Within ML-r²SCAN, rhombohedral Ac2GaO6Sc [R-3] is found to have a r2SCAN band gap without spin-orbit coupling of 5.15 eV.